README: all listed values are machine-learned estimates of what the stated method would give and should not be cited as calculations or measurements. Some random noise has been added.

The ML-predicted hybrid DFT (HSE06) data give the pairwise binding energy for a single Pt adatom as a nearest neighbour of one S atom in place of a host Se atom in 1L-WSe₂ (remark: all defects neutral) as 0.6 eV.
For the complex binding energy (sum of the two neutral formation energies minus that of the neutral pair) for an adsorbed Ni atom and Zr at a site normally held by W on neighbouring sites in 1L-WS₂, the ML-predicted hybrid DFT (HSE06) value is 2.2 eV.
Method: ML-predicted hybrid DFT (HSE06); property: Eb (isolated defects minus complex) for neutral pair from neutral constituents; structure: a fluorine–germanium defect pair (F_O–Ge_Si) in zircon-type ZrSiO4; value: 0.6 eV.
The predicted pairing energy (energy cost of separating the pair) for neutral defects for the Ti–H complex (Ti_Zn–H_Se) in SeZn, using ML-predicted hybrid DFT (HSE06), is 1.7 eV.
